Neural-network predictions for known or invented materials.

an ML model of the study of a defect (r2SCAN, against HSE06's band edges) gives a H interstitial defect in GaScZnO4 in P2/m, monoclinic (remark: further charges may be stable) a formation energy of the defect with the Fermi level at mid-gap, under growth conditions that favour it of 0.32 eV.

ML-r2SCAN with HSE06 band edges gives Ru substituting for Te in Cs7SbTe2 in Immm, orthorhombic (in the growth regime where the defect forms most readily) (remark: further charges may be stable) an energy of defect formation with the Fermi level at the gap centre of 2.93 eV.

ML-r2SCAN+rVV10 with HSE06 band edges gives F substituting for S in Cr2Sb2S7 in Imm2, orthorhombic (in the growth regime where the defect forms most readily) (remark: further charges may be stable) an energy of defect formation with the Fermi level at the gap centre of 0.82 eV.

ML-r2SCAN with HSE06 band edges predicts that Li substituting for Ca in calcium oxide (CaO) in Fm-3m, cubic (in the growth regime where the defect forms most readily) (remark: further charges may be stable) has an energy of defect formation with the Fermi level at the gap centre of -0.11 eV.

ML-r2SCAN+rVV10 with HSE06 band edges gives Te on Se's site in SnSeTe in P3m1 (in the growth that favours it most) (remark: further charges may be stable) an energy of defect formation with the Fermi level at the gap centre of 0.02 eV.

ML-r2SCAN with HSE06 band edges predicts that N substituting for S in scandium oxysulfide (Sc2O2S) in P6_3/mmc, hexagonal (in the growth regime where the defect forms most readily) (remark: further charges may be stable) has an energy of defect formation with the Fermi level at the gap centre of 2.58 eV.

an ML model of the study of a defect (r2SCAN, against HSE06's band edges) gives Al substituting for Mg in RuMg3I8 in R-3m, rhombohedral (remark: further charges may be stable) a formation energy of the defect with the Fermi level at mid-gap, under growth conditions that favour it of 1.25 eV.

ML-r2SCAN with HSE06 band edges gives a vacancy on the Hf sublattice in HfBa2OS3 in I4/mmm, tetragonal (in the growth regime where the defect forms most readily) (remark: further charges may be stable) an energy of defect formation with the Fermi level at the gap centre of 2.96 eV.

an ML model of the study of a defect (r2SCAN, against HSE06's band edges) predicts that a Cu interstitial defect in WSb2O6 in Aea2, orthorhombic (remark: further charges may be stable) has a formation energy of the defect with the Fermi level at mid-gap, under growth conditions that favour it of 0.33 eV.

an ML model of the study of a defect (r2SCAN+rVV10, against HSE06's band edges) gives a Cu interstitial defect in Mg7Si2Sb2 in Cmm2, orthorhombic (remark: further charges may be stable) a formation energy of the defect with the Fermi level at mid-gap, under growth conditions that favour it of 0.88 eV.

ML-r2SCAN+rVV10 with HSE06 band edges predicts that interstitial Ga in Ga8Ca3Ba9As16 in P3m1, trigonal (in the growth regime where the defect forms most readily) (remark: further charges may be stable) has an energy of defect formation with the Fermi level at the gap centre of 1.45 eV.

an ML model of the study of a defect (r2SCAN+rVV10, against HSE06's band edges) gives a K interstitial defect in Ga6CuAsS5 in P31m, trigonal (remark: further charges may be stable) a formation energy of the defect with the Fermi level at mid-gap, under growth conditions that favour it of 2.84 eV.

an ML model of the study of a defect (r2SCAN, against HSE06's band edges) gives Sn on O's site in Sc11Nb3O24 in P1 (remark: further charges may be stable) a formation energy of the defect with the Fermi level at mid-gap, under growth conditions that favour it of 1.83 eV.

ML-r2SCAN+rVV10 with HSE06 band edges gives Pr substituting for Cd in CdCu2GeTe2Se2 in Fmm2, orthorhombic (in the growth regime where the defect forms most readily) (remark: further charges may be stable) an energy of defect formation with the Fermi level at the gap centre of 1.59 eV.

an ML model of the study of a defect (r2SCAN+rVV10, against HSE06's band edges) predicts that a H interstitial defect in BeZn2CdTe4 in Pmn2_1, orthorhombic (remark: further charges may be stable) has a formation energy of the defect with the Fermi level at mid-gap, under growth conditions that favour it of 1.68 eV.

an ML model of the study of a defect (r2SCAN, against HSE06's band edges) gives Co substituting for Cu in ZnCu2GeTeS3 in Cm, monoclinic (remark: further charges may be stable) a formation energy of the defect with the Fermi level at mid-gap, under growth conditions that favour it of 0.62 eV.

ML-r2SCAN+rVV10 with HSE06 band edges gives N on S's site in ZrS3 in Cmcm (in the growth that favours it most) (remark: further charges may be stable) an energy of defect formation with the Fermi level at the gap centre of 2.53 eV.

ML-r2SCAN with HSE06 band edges gives a vacancy on the O sublattice in TiHf3Sr4O12 in P-1, triclinic (in the growth regime where the defect forms most readily) (remark: further charges may be stable) an energy of defect formation with the Fermi level at the gap centre of -2.16 eV.

ML-r2SCAN with HSE06 band edges predicts that a vacancy on the O sublattice in Sr7HfLu6O18 in R-3, rhombohedral (in the growth regime where the defect forms most readily) (remark: further charges may be stable) has an energy of defect formation with the Fermi level at the gap centre of -0.41 eV.

ML-r2SCAN with HSE06 band edges predicts that Cl substituting for O in W2U2Cs2O13 in P-1, triclinic (in the growth regime where the defect forms most readily) (remark: further charges may be stable) has an energy of defect formation with the Fermi level at the gap centre of 0.46 eV.

an ML model of the study of a defect (r2SCAN, against HSE06's band edges) predicts that Fe on Ga's site in GaAs in F-43m (remark: further charges may be stable) has a formation energy of the defect with the Fermi level at mid-gap, under growth conditions that favour it of 0.92 eV.

ML-r2SCAN+rVV10 with HSE06 band edges gives Sb substituting for Te in indium monotelluride (InTe) in R-3m, rhombohedral (in the growth regime where the defect forms most readily) (remark: further charges may be stable) an energy of defect formation with the Fermi level at the gap centre of 0.31 eV.

ML-r2SCAN with HSE06 band edges predicts that S on O's site in HfO2 in Fm-3m (in the growth that favours it most) (remark: further charges may be stable) has an energy of defect formation with the Fermi level at the gap centre of 2.94 eV.

an ML model of the study of a defect (r2SCAN, against HSE06's band edges, with one trapped carrier's self-interaction removed) predicts that Cl substituting for O in LaReO7C in P2_1/c, monoclinic (remark: further charges may be stable) has a formation energy of the defect with the Fermi level at mid-gap, under growth conditions that favour it of 1.20 eV.

ML-r2SCAN+rVV10 with HSE06 band edges gives Sn on Sb's site in Al4Sb3As in P-43m (in the growth that favours it most) (remark: further charges may be stable) an energy of defect formation with the Fermi level at the gap centre of 0.55 eV.

ML-r2SCAN with HSE06 band edges predicts that vanadium substituting for Mn in BiMn3Pa3RbO15 in P-1, triclinic (in the growth regime where the defect forms most readily) (remark: further charges may be stable) has an energy of defect formation with the Fermi level at the gap centre of 0.21 eV.

ML-r2SCAN with HSE06 band edges predicts that C substituting for P in zinc tin phosphide (ZnSnP2) in I-42d, tetragonal (in the growth regime where the defect forms most readily) (remark: further charges may be stable) has an energy of defect formation with the Fermi level at the gap centre of 2.25 eV.

ML-r2SCAN with HSE06 band edges gives Au substituting for Ge in PtTiGe in F-43m, cubic (in the growth regime where the defect forms most readily) (remark: further charges may be stable) an energy of defect formation with the Fermi level at the gap centre of 1.20 eV.

an ML model of the study of a defect (r2SCAN+rVV10, against HSE06's band edges) gives a H interstitial defect in As2TeS2 in P2_1/c, monoclinic (remark: further charges may be stable) a formation energy of the defect with the Fermi level at mid-gap, under growth conditions that favour it of 1.23 eV.

ML-r2SCAN with HSE06 band edges gives interstitial K in GdKTe2 in R-3m, rhombohedral (in the growth regime where the defect forms most readily) (remark: further charges may be stable) an energy of defect formation with the Fermi level at the gap centre of 0.87 eV.

ML-r2SCAN with HSE06 band edges gives Sb substituting for Te in beryllium telluride (BeTe) in P6_3mc, hexagonal (in the growth regime where the defect forms most readily) (remark: further charges may be stable) an energy of defect formation with the Fermi level at the gap centre of 0.12 eV.

ML-r2SCAN+rVV10 with HSE06 band edges predicts that interstitial O in Ca4As2O in I4/mmm, tetragonal (in the growth regime where the defect forms most readily) (remark: further charges may be stable) has an energy of defect formation with the Fermi level at the gap centre of 1.61 eV.